Output of a DFT surrogate for materials that may not exist (not first-principles results):

Compound; Space group; Case; Functional; Remark; Result
Ba4Cr3O10; I4/mmm; -; ML-r2SCAN+U and HSE06; -; static permittivity 30.9
rhombohedral yttrium oxide fluoride; #166; O self-interstitial (O_i); ML-r2SCAN with HSE06 band edges; further charges may be stable; transition level above valence band (+1/0) 1.08 eV